Estimates, from a fitted model

Columns: ML-estimated fundamental band gap [eV]; ML-estimated heat of formation [eV/atom]; ML-estimated total thermal conductivity [W/(m K)]; ML-estimated indentation hardness [gigapascals]; ML-estimated highest zone-centre phonon frequency [cm⁻¹]
V$_{0.41}$Ta$_{0.59}$S$_2$ 0.57 -1.11 5.5 3.35 408
K2CuGe2O6 3.01 -1.83 2.66 4.54 883
RbS$_{11}$Sm$_7$ 2.40 -2.30 1.15 3.52 335
In$_2$Na$_2$Se$_6$Si 2.64 -0.86 0.94 1.77 439
Cs$_2$P$_3$S$_6$ 2.90 -0.72 1.11 0.69 572
Si$_{0.96}$Ge$_{0.04}$ 1.07 -0.05 45.5 9.6 523
In$_2$MgTe$_4$ (I-4, no. 82) 1.61 -0.58 1.35 1.54 243
Cs$_{0.1}$Co$_{0.5}$Ge$_{1.5}$Ga$_{0.9}$N$_3$ 2.66 -0.36 8.1 14.0 849
Na$_{0.1}$Ag$_{0.9}$AlO$_2$ 3.61 -2.27 4.52 7.8 774
PRhSe$_4$ 1.19 -0.35 4.48 2.37 487
Mg$_3$Sb$_{1.22}$As$_{0.78}$ 0.80 -0.59 1.60 0.97 275
Ca$_3$O$_4$Sn (P4/mmm, no. 123) 3.04 -2.81 3.68 5.4 450
Sr$_{0.95}$Ba$_{0.05}$CuSeF 2.84 -2.24 1.46 2.17 294
Sb$_2$Se$_{2.49}$Te$_{0.51}$ 0.56 -0.24 0.79 0.88 194
NaVCo3Si3O12 2.49 -2.40 2.36 9.1 1073
Ba$_2$InSb$_3$Se$_8$ 1.34 -0.91 0.459 1.14 232
Cu$_3$HoO$_3$ 2.25 -1.77 1.45 4.03 628
TlAsP2S6 2.31 -0.35 0.90 1.06 599
K0.25Cs0.75ReF8 3.20 -2.34 0.89 1.44 806
Ca$_{0.09}$Mn$_{0.91}$GeN$_2$ 2.61 -0.44 10.3 10.8 810
NaV2Br3O13 2.46 -0.82 1.26 2.52 992
Li$_{0.5}$Zn$_{0.2}$Ge$_{1.5}$Ga$_{0.8}$N$_3$ 3.43 -0.52 13.9 15.1 837
AsCoO (Pca2$_1$, no. 29) 0.96 -0.99 10.7 13.4 517
Ag$_{2.8}$Cu$_{0.2}$P$_{11}$ 1.42 -0.08 2.26 4.76 526